Learned estimates of DFT results for possibly hypothetical materials:

With ML-r²SCAN+rVV10 with HSE06 band edges, we obtain for P3̄m1 CaI₂(0001)/P4/nmm BaHfN₂(001) a band offset VBM(CaI₂) − VBM(BaHfN₂) of -3.5 eV. Calculations on TaMn (210) in Pm3̄m, cubic with ML-DFT (r2SCAN) yield a surface formation energy of 3.6 J m⁻². With ML-DFT (r2SCAN), we obtain for Ra₂MgSi₂O₇ in P4̄2₁m, tetragonal (at a temperature of 300 K) a kL (no isotope scattering) of 3.2 W/(m·K). With ML-hybrid DFT (HSE06), we obtain for fluorine incorporated on the sulfur sublattice (F(S)) in ZnS in P3m1, trigonal (remark: further charges may be stable) a charge-state transition level (+/0) referenced to the VBM of 2.8 eV. Calculations on Ba6Ca18Cr7WO48 in P-1 with ML-r²SCAN+rVV10 yield a K0 of 75 GPa. Calculations on the P3̄m1 MgI₂(011̄1)/P4/nmm CuMnAs(001) interface with ML-r²SCAN+rVV10 (remark: this method failed a lab check) yield an ideal work of separation of 0.8 J m⁻². Calculations on the (100) surface of FeRu2Si2 in P4/nmm with ML-DFT (r2SCAN) yield a surface formation energy of 2.0 J m⁻². With ML-r²SCAN+rVV10, we obtain for monolayer α-In2Se3 (tetrahedral In down) on Pd(111) a work of separation without relaxation of 1.2 J m⁻².